1. SrTh(PO4)2 (C2): ML-DFT (r2SCAN) m_e* (DOS) 25 m_0
2. Li2NiBr4 (Cmmm): ML-r²SCAN+U+rVV10 shifted to the HSE06 gap refractive index along the c axis at 589 nm 2.0
3. Sb3ScSe2 (C2/c): ML-r²SCAN+rVV10 interband contribution to ε_2 at 1.5 eV 21
4. SiSeS (P21/c), N replacing S, in the growth that favours it most: ML-r²SCAN+rVV10 with HSE06 band edges (remark: further charges may be stable) formation energy in the 0 charge state with the Fermi level at the valence band maximum 2.8 eV